Machine-learning estimates, not calculations

Within ML-r2SCAN+rVV10, Au(111) on ZnTiO3(10−14) (ilmenite structure) (remark: this method failed a lab check: a work of adhesion's change between two substrates) is found to have a work of separation of 0.7 J/m². Fdd2 Y3Ge5(001) on I41/amd Sn(110) was studied in ML-r2SCAN+rVV10, where its work of separation equals 1.3 J/m². P63/mmc Na3Sb(0001)/F-43m CdTe(110) was studied in ML-r2SCAN+rVV10, where its work of separation equals 0.5 J/m². Within ML-r2SCAN+rVV10, P63/mmc Mg(0001) on P63/mmc Os(10-11) is found to have a work of separation of 3.5 J/m². Within ML-r2SCAN+rVV10, Im-3m Nb(100)/P-421m BaS3(001) (remark: this method failed a lab check: work of separation) is found to have a work of separation of 3.9 J/m². a film of Rh(001) on layered boron nitride-type BN(0001) was studied in ML-r2SCAN+rVV10 (remark: this method failed its lab check), where its work of separation equals 0.7 J/m². Pbcm CaNb2O4(100)/Pnnm FeAs2(101) was studied in ML-r2SCAN+rVV10, where its work of separation equals 1.7 J/m². P21/c Ca3WO6(010)/Fd-3m Si(110) was studied in ML-r2SCAN+rVV10, where its work of separation equals 1.9 J/m². Within ML-r2SCAN+rVV10, P6222 TaGe2(0001) on Pnma BaCu2Se2(001) (remark: this method failed a lab check: work of separation) is found to have a work of separation of 1.9 J/m². Within ML-r2SCAN+rVV10, P-6m2 NbN(10-11)/P63/mmc Ti2InN(0001) is found to have a work of separation of 4.2 J/m². Fm-3m SrS(100)/I-42d MgGeAs2(110) was studied in ML-r2SCAN+rVV10, where its work of separation equals 0.5 J/m². Within ML-r2SCAN+rVV10, Fm-3m La(111)/P63mc Ru7B3(10-10) is found to have a work of separation of 4 J/m². Within ML-r2SCAN+rVV10, I4/mmm Gd2BiO2(101)/Immm Rb2PtS2(011) (remark: this method failed a lab check: work of separation) is found to have a work of separation of 0.7 J/m². Fm-3m Ag(111)/R-3c LaCuO3(11-20) was studied in ML-r2SCAN+rVV10, where its work of separation equals 1.6 J/m². Within ML-r2SCAN+rVV10, Fd-3m Ge(110)/Pm-3m Rb3AuO(110) is found to have a work of separation of 0.7 J/m². R-3m Sb2Te2Se(0001)/R-3 ScCl3(0001) was studied in ML-r2SCAN+rVV10, where its work of separation equals 0.2 J/m².